Values estimated by a neural network for possibly hypothetical materials.

Calculations on tetragonal Hf2In (I4/mmm) with ML-r2SCAN+rVV10 yield a magnetic moment per atom of 0.000 μB per atom.
Calculations on orthorhombic SrMn5In11Pt2 (Fmm2) with ML-r2SCAN yield a C13 of 42 GPa.
With ML-r2SCAN+rVV10 with HSE06 band edges, we obtain for orthorhombic Rb2Se3(010) on top of rock-salt MgO(100) a band offset CBM(Rb2Se3) − CBM(MgO) of -3.60 eV.
With ML-r2SCAN+rVV10 with HSE06 band edges, we obtain for a delafossite PtCoO2(0001) contact on orthorhombic PtO2(100) (remark: this method failed a lab check) an EF − Ev at the interface of 0.91 eV.